Within ML-r2SCAN meta-GGA, (In,Ra)O_x-inserted amorphous SiO2/HfO2 (inserted cations: 50% In, 50% Ra) (remark: a learned potential made the glass; this method failed a lab check; the HfO2 is largely crystalline) is found to have a gate threshold voltage shift of -0.83 V.
Within ML-r2SCAN+rVV10 with HSE06 band edges, monolayer PdS2 on Sb(01-12) (remark: this method failed a lab check) is found to have an electron injection barrier of 0.5 eV.